{"formula": "scandium iridium oxide (Sc6IrO12)", "sg": "R-3", "xc": "ML-HSE06, on the structure from r2SCAN", "optical dielectric constant": 5.24}
{"formula": "K3Ag(SO4)2", "sg": "P-3m1", "xc": "ML-PBE0", "optical dielectric constant": 2.38}
{"formula": "potassium lanthanum arsenide (K3LaAs2)", "sg": "Ibam", "xc": "ML-HSE", "optical dielectric constant": 5.36}
{"formula": "Rb2Na(H2V2O7)2·2H2O", "sg": "P-1", "xc": "ML-HSE", "optical dielectric constant": 2.74}
{"formula": "Sm2Ti2O7", "sg": "Fd-3m", "xc": "ML-HSE", "optical dielectric constant": 4.97}
{"formula": "calcium titanium iodide (CaTiI6)", "sg": "P-3m1", "xc": "ML-r²SCAN", "high-frequency dielectric constant ε∞ (r2SCAN)": 5.53}
{"formula": "Ba2GeO4", "sg": "Fmm2", "xc": "ML-r²SCAN", "optical dielectric constant": 3.51}
{"formula": "BaCaCr2O8", "sg": "R3", "xc": "ML-HSE", "optical dielectric constant": 3.22}